Estimated by a model fitted to DFT

crystal & symmetry & case & theory & remark & result \\
\hline
GaN & P63mc & Zr substituting Ga and migrating via a Ga vacancy with charge -2, wurtzite & estimated r2SCAN & - & migration barrier 2.39 eV \\
GeO2 & P42/mnm & S_O–V_O pair in charge state +2, rutile & estimated r2SCAN & - & energy barrier for diffusion (excluding formation) 2.53 eV \\
WSe2 & P63/mmc & vanadium migration by the interstitial mechanism, bulk 2H, charge +2 & ML-r²SCAN & - & migration barrier 1.47 eV \\
θ-Al2O3 & C2/m & Fe on Al's site next to Zr on Al's site & ML-HSE06 & - & complex binding energy for total charge +2 -0.36 eV \\
SiGe, ordered as zinc blende (the real alloy is random) & - & Mg on Si's site next to a vacancy of Si & ML-predicted HSE06 & - & binding energy (positive if they attract) (Mg_Si(-1) + v_Si(+1) → Mg_Si–v_Si(0)) 1.04 eV \\
Si2N2O & - & Sr_int in charge state +2, orthorhombic & surrogate r2SCAN & - & migration energy 1.16 eV \\
zinc-blende GaAs & F-43m & Co_i-Na_i complex & ML-HSE06 & shallow levels aren't counted & transition level above valence band (+2/0) 1.27 eV \\
beta-Ga2O3 & C2/m & one Cl atom in place of a host O atom adjacent to substitutional I on the O site & ML-predicted HSE06 & - & pair binding energy at total charge +3 -0.41 eV \\
hexagonal La2O3 & P-3m1 & interstitial H atom and Si at a site normally held by La on neighbouring sites & surrogate HSE06 & shallow levels aren't counted & E(+2/0) − E_VBM 3.14 eV \\
HfZrO4 & Pc & nearest-neighbour configuration of a single N interstitial and the O_Zr substitutional defect, an ordered alloy & ML-estimated HSE06 & - & binding energy (positive if they attract) (between neutral defects) 1.85 eV \\
ZrSiO4 & I41/amd & tin on the zirconium site beside substitutional tin on the silicon sublattice & surrogate HSE06 & - & energy released by the reaction Sn_Si(0) + Sn_Zr(0) → Sn_Si–Sn_Zr(0) 0.15 eV \\
GaP & F-43m & interstitial Ba diffusion, zinc-blende, charge +2 & ML-predicted HSE06 & - & kinetic barrier to long-range diffusion 1.39 eV \\
InP & F-43m & interstitial Al diffusion, zinc-blende, charge +1 & estimated r2SCAN & - & migration barrier 1.2 eV \\
β-Si3N4 & - & C_i-Mn_i pair & ML-estimated HSE06 & - & stabilization energy of the pair in C_i(-1) + Mn_i(0) → C_i–Mn_i(-1) 2.56 eV \\
rock-salt MgO & - & Mn_Mg substitutional defect with substitutional Ti on the Mg site as its nearest neighbour & surrogate HSE06 & shallow levels aren't counted & location of ε(+2/+1) above the valence band edge 3.06 eV \\
monoclinic HfO2 & - & complex of substitutional Mg on the Hf site and one Ag atom in place of a host Hf atom at nearest-neighbour separation & ML-estimated HSE06 & - & energy released by the reaction Ag_Hf(-1) + Mg_Hf(0) → Ag_Hf–Mg_Hf(-1) 1.06 eV \\
4H-SiC & P63mc & In_Si substitution paired with a C atom at an interstitial site & ML-predicted HSE06 & shallow levels aren't counted & (0/-1) level measured from the valence band maximum 2.1 eV \\
monoclinic ZrO2 & - & complex of C in place of one O atom and a Fe_Zr substitution & ML-estimated HSE06 & - & binding energy (positive if they attract) (C_O(-2) + Fe_Zr(-2) → C_O–Fe_Zr(-4)) -1.01 eV \\
alpha-quartz SiO2 & - & Ge substituting for Si immediately neighbouring a single Cu interstitial & ML-estimated HSE06 & - & binding energy at E_F = the conduction band's bottom 1.17 eV \\
rhombohedral YOF & R-3m, #166 & migration of the vanadium interstitial, q=+3 & ML-predicted r²SCAN & - & migration barrier 1.92 eV \\
wurtzite ZnO & P63mc & Ag_Zn-Ni_Zn pair & ML-HSE06 & shallow levels aren't counted & ε(0/-1) − E_V 1.23 eV \\
cubic diamond (C) & - & complex of Ga on the C sublattice and one P atom in place of a host C atom at nearest-neighbour separation & estimated HSE06 & - & association energy for Ga_C(-1) + P_C(+1) → Ga_C–P_C(0) -0.34 eV \\
B3 aluminum arsenide & - & substitutional O on the As site adjacent to vanadium in an interstitial position & ML-estimated DFT-HSE06 & - & pairing energy (energy released on pairing) for (O_{As}–vanadiumᵢ)⁻¹ formed from O_{As}⁻¹ + vanadiumᵢ⁰ 1.18 eV \\
zinc-blende ZnSe & - & C_Se bound to a nearest-neighbour Se vacancy carrying total charge 0 & ML-estimated r2SCAN & - & rate-limiting migration barrier 1.93 eV \\
rutile SnO2 & - & substitutional Al on the Sn site immediately neighbouring substitutional Ge on the Sn site & ML-HSE06 & - & fixed-charge binding energy (q = 0) 0.18 eV \\
2H-WS2 & - & Cl_S-Sr_W complex & ML-predicted HSE06 & - & binding energy for all-neutral constituents 2.07 eV \\
rhombohedral LaAlO3 & - & complex of Cd in place of one La atom and a W_Al substitution & ML-predicted HSE06 & shallow levels aren't counted & -1/-2 level, VBM-referenced 5.11 eV \\
zinc-blende GaSb & - & single Cu interstitial in the first coordination shell of an extra O atom between lattice sites & ML-HSE06 & - & binding energy with pair and constituents neutral 0.18 eV \\
Cu2O & Pn-3m & Ru_int in the +4 charge state, cuprite & surrogate r2SCAN & - & migration barrier 1.05 eV \\
bixbyite In2O3 & - & nearest-neighbour pair of an interstitial Na atom and substitutional C on the O site & estimated HSE06 & shallow levels aren't counted & ε(0/-1) above the valence band maximum 2.6 eV \\
ZrN & Fm-3m & K_N–V_N pair, rock-salt & ML-estimated r2SCAN & - & migration barrier 3.67 eV \\
cubic BAs & F-43m & nearest-neighbor pair of a sodium atom occupying a boron site and an iron atom occupying a boron site & ML-estimated HSE06 & shallow levels aren't counted & thermodynamic charge transition level (0/-1) from the valence band 0.69 eV \\